Estimated by a model fitted to DFT

{"formula": "CuInSe2(101) [I-42d] covered by NdZn(110) [Pm-3m]", "xc": "surrogate r²SCAN+rVV10", "remark": "this method failed a lab check: work of separation", "work of separation [J/m²]": 1.81}
{"formula": "LaSeF(10-10) [P6_3/mmc] covered by Ti2C(100) [Fd-3m]", "xc": "surrogate r²SCAN+rVV10", "remark": "this method failed a lab check: work of separation", "work of separation [J/m²]": 1.13}
{"formula": "FeAs2(001) [Pnnm] covered by Mg3Nb6O11(0001) [P-3m1]", "xc": "surrogate r²SCAN+rVV10", "work of separation [J/m²]": 1.43}
{"formula": "TiGa3(101) [I4/mmm] covered by Ta2Ni(101) [I4/mcm]", "xc": "surrogate r²SCAN+rVV10", "work of separation [J/m²]": 4.37}
{"formula": "Ni(100) [Fm-3m] covered by LaNi2(110) [Fd-3m]", "xc": "surrogate r²SCAN+rVV10", "work of separation [J/m²]": 3.9}
{"formula": "CrB4(100) [Pnnm] covered by ZrSiSe(001) [P4/nmm]", "xc": "surrogate r²SCAN+rVV10", "work of separation [J/m²]": 2.1}
{"formula": "PtCoO2(01-12) [R-3m] covered by ZrB2(10-11) [P6/mmm]", "xc": "surrogate r²SCAN+rVV10", "work of separation [J/m²]": 3.25}
{"formula": "In(101) [I4/mmm] covered by Co2Si(001) [Pnma]", "xc": "surrogate r²SCAN+rVV10", "work of separation [J/m²]": 2.36}
{"formula": "Pmmn TaNi3(010) on R-3m KYS2(10-14)", "xc": "surrogate r²SCAN+rVV10", "remark": "this method failed a lab check: work of separation", "work of separation [J/m²]": 1.89}
{"formula": "Nb4AlC3(0001) [P6_3/mmc] covered by CoPt(100) [P4/mmm]", "xc": "surrogate r²SCAN+rVV10", "work of separation [J/m²]": 5.27}
{"formula": "Mo3Ga(110) [Pm-3n] covered by AlB2(10-11) [P6/mmm]", "xc": "surrogate r²SCAN+rVV10", "work of separation [J/m²]": 4.31}
{"formula": "Fm-3m PtIn2(110) on Pnma CaZrO3(100)", "xc": "surrogate r²SCAN+rVV10", "remark": "this method failed a lab check: work of separation", "work of separation [J/m²]": 0.94}